ML-DFT (r2SCAN) predicts that Nb₄FeGe₃ in I4/mcm, tetragonal has a ρλ along the most favorable axis of 23 ×10⁻¹⁶ Ω m².